- strontium lanthanum indium sulfide (SrLaInS$_4$) (space group P2$_1$/m, No. 11): ML-r²SCAN+rVV10 hole mass 0.76 m_e
- lead scandium sulfide (PbScS$_3$) (space group R$\bar{3}$, No. 148): ML-r²SCAN, averaged at 300 K, over all directions mean hole mass 0.89 mₑ
- sodium silver palladium fluoride (NaAgPdF$_5$) (space group C2/c, No. 15): ML-r2SCAN hole mass 2.16 m_e
- strontium neodymium oxide (Sr$_3$Nd$_4$O$_9$) (space group Cc, No. 9): ML-r2SCAN hole mass 4.9 m_e
- Sr(H2PO4)2 (space group C2): ML-r²SCAN+rVV10 hole mass 10.1 m_e
- calcium lead telluride (CaPb$_3$Te$_4$) (space group P2$_1$/c, No. 14): ML-r2SCAN hole mass 0.33 m_e
- I4Cl (space group P1): ML-r²SCAN+rVV10 hole mass 1.79 m_e
- radium cerium nitride (RaCeN$_2$) (space group Cm, No. 8): ML-HSE06 with spin-orbit coupling where it matters, averaged at 300 K, over all directions mean hole mass in HSE06 1.08 mₑ
- BaAc$_2$Al$_2$TiO$_9$ (space group P6$_3$/mmc, No. 194): ML-r2SCAN hole mass 1.91 m_e
- hafnium zirconium oxide (Hf$_7$ZrO$_{16}$) (space group P$\bar{4}$2m, No. 111): ML-r2SCAN hole mass 2.44 m_e
- AlLi₆Cl₉ (space group P3̄1m): ML-r²SCAN+rVV10 hole mass 2.67 m_e
- NiH2Ge2O6·6H2O (space group P21/c): ML-r²SCAN+U+rVV10 hole mass 15.8 m_e